Approximate values from a learned model (not first-principles results).

Compound; Space group; Case; Method; Result
TlB15As8P8; C2; at 300 K; ML-r2SCAN+rVV10; percentage contribution of four-phonon processes to the scattering of heat-carrying phonons 4.9
Sn₆As₃N₃O₁₃; R3; -; ML-DD-r2SCANH; offset of the lowest direct gap above the band gap computed with DD-r²SCANH 0.09 eV